EuMg3Ga4O8 (P1) | ML-r²SCAN | bulk elastic modulus: 99 GPa
tetragonal Cu1 Se2 Zn1 (#115) | ML-r²SCAN | bulk elastic modulus: 69 GPa